{"compound": "Ti3AgC", "space_group": "Cmcm, orthorhombic", "system": "neutral C vacancy, C-rich regime", "method": "ML-DFT (r2SCAN)", "defect formation enthalpy ΔH_f [eV]": 3.2}
{"compound": "a-AlO0.91N0.39–Si interface", "method": "ML-r²SCAN with hybrid band edges", "remark": "a learned potential made the glass; this method failed a lab check", "conduction band discontinuity (barrier for electrons) [eV]": 1.2}
{"compound": "Sr3GaN3", "space_group": "P63/m, hexagonal", "system": "Mn replacing Ga", "method": "ML-hybrid DFT (HSE06)", "remark": "further charges may be stable", "acceptor ionization energy (-/0) [eV]": 1.4}
{"compound": "NaTaTe2O7", "space_group": "P-1, triclinic", "method": "ML-HSEsol", "E_form [eV atom⁻¹]": -1.8}